Estimated by a model fitted to DFT

| crystal | theory | remark | work of separation W_sep [J m⁻²] |
|---|---|---|---|
| Au(001) coating on Si-terminated W5Si3-type Mo5Si3(110) | surrogate r2SCAN+rVV10 | this method has passed no lab check, and failed one on pairs that react | 2.38 |
| I4/mmm Ba2SnO4(001) grown on Pnma Sb2Se3(101) | surrogate r2SCAN+rVV10 | - | 0.26 |
| R32 Ni3S2(01-12) grown on Pnma BaCl2(100) | surrogate r2SCAN+rVV10 | this method failed a lab check: work of separation | 0.67 |
| I4/mcm Ta2B(101) grown on Pm-3m TaIr3(110) | surrogate r2SCAN+rVV10 | - | 7.26 |
| I4/mcm Mo5Ge3(100) grown on F-43m BAs(110) | surrogate r2SCAN+rVV10 | this method failed a lab check: work of separation | 1.65 |
| Al3Sc(111) coating on tugarinovite-type WO2(111) | surrogate r2SCAN+rVV10 | this method has passed no lab check, and failed one on pairs that react | 1.88 |
| Fd-3m ScNi2(100) on R-3m GaGeTe(0001) | surrogate r2SCAN+rVV10 | this method failed a lab check: work of separation | 1.57 |
| Im-3m Cs(110) grown on Pnnm Pd2B(010) | surrogate r2SCAN+rVV10 | - | 1.21 |
| Fm-3m HfC(100) grown on P4/mmm TlAlF4(001) | surrogate r2SCAN+rVV10 | this method failed a lab check: work of separation | 0.36 |
| Fm-3m VH2(110) grown on I4/mcm W2B(211) | surrogate r2SCAN+rVV10 | - | 4.26 |
| Pnma HfSi(210) grown on I41md TaAs(001) | surrogate r2SCAN+rVV10 | - | 3.75 |
| Pm-3m PrMg(110) grown on Pnma La2TiO5(001) | surrogate r2SCAN+rVV10 | this method failed a lab check: work of separation | 1.87 |